| Compound | Symmetry | Method | Predicted direct gap E$_{g}$^dir [eV] |
|---|---|---|---|
| Y$_{8}$Ga$_{4}$As$_{3}$PO$_{28}$ | P-1, no. 2 | ML-r²SCAN | 4.1 |
| Cd2ScNbO6 | R3 | ML-r²SCAN | 3.4 |
| Na2UPu2N6 | P213 | ML-r²SCAN+rVV10 | 0.4 |
| Ca$_{10}$Sn$_{6}$Ge$_{7}$As$_{16}$ | I-42m, no. 121 | ML-r²SCAN+rVV10 | 0.5 |
| CdAlReO$_{6}$ | P-31c, no. 163 | ML-r²SCANh | 3.1 |
| KLiSe | P4$_{2}$/mnm, no. 136 | ML-r²SCAN | 3.2 |
| KHf$_{2}$(AsO$_{4}$)$_{3}$ | C2/c, no. 15 | ML-HSE06 | 6.3 |
| TlAgI2 | I4/mcm | ML-r²SCAN | 1.9 |
| Li2BiSbSe4 | R-3m | ML-HSE06 | 1.3 |
| TaNb2N5 | P3m1 | ML-r²SCAN | 1.4 |
| Ca₅CeGe₂N₆ | #1 | ML-HSE06 | 0.9 |
| Li6V2O7 | P-1 | ML-r²SCAN+U | 1.1 |
| Sc$_{2}$S$_{2}$ICl | Pmm2, no. 25 | ML-HSE06 | 2.6 |
| C$_{6}$H$_{10}$RuN$_{2}$O$_{8}$ | P1, no. 1 | ML-HSE06 | 3.2 |
| SrYCrSbO$_{7}$ | P2$_{1}$/c, no. 14 | ML-r²SCAN+U | 0.8 |
| Mg5V4Zn3O18 | P2 | ML-r²SCAN+U+rVV10 | 3.0 |